Approximate values from a learned model for known or invented materials (not calculations).

Compound  Method  Remark  Effective work function [eV]
a-HfO2 with a Rh3Zn metal gate  ML-DFT-r2SCAN  a learned potential made the glass; this method failed a lab check  4.5
a-HfO2 with a CaCd metal gate  ML-DFT-r2SCAN  a learned potential made the glass; this method failed a lab check  3.3
a-HfO2 with an In3Ir metal gate  ML-DFT-r2SCAN  a learned potential made the glass; this method failed a lab check  3.9
largely disordered AlHf on amorphous HfO2  ML-DFT-r2SCAN  a learned potential made the glass; this method failed a lab check  3.6
a-HfO2 with a largely disordered CaCd metal gate, interfacial oxygen 2 nm⁻²  ML-DFT-r2SCAN  a learned potential made the glass; this method failed a lab check  3.4
a-HfO2 with a crystalline Pt3Cu metal gate, interfacial oxygen 2 nm⁻²  ML-DFT-r2SCAN  a learned potential made the glass; this method failed a lab check  5.6
a-HfO2 with an AlAu metal gate, interfacial oxygen 7 nm⁻²  ML-DFT-r2SCAN  a learned potential made the glass; this method failed a lab check  4.0
CaCo on amorphous ZrO2  ML-DFT-r2SCAN  a learned potential made the glass; this method failed a lab check  3.5
a-HfO2 with a largely disordered Be3W metal gate  ML-DFT-r2SCAN  a learned potential made the glass; this method failed a lab check  3.8
a-ZrO2 with a crystalline Nb3Os metal gate  ML-DFT-r2SCAN  a learned potential made the glass; this method failed a lab check  3.8
a-HfSiO4 with an IrCa metal gate  ML-DFT-r2SCAN  a learned potential made the glass; this method failed a lab check  3.7
crystalline Hf3W on amorphous ZrO2  ML-DFT-r2SCAN  a learned potential made the glass; this method failed a lab check  3.6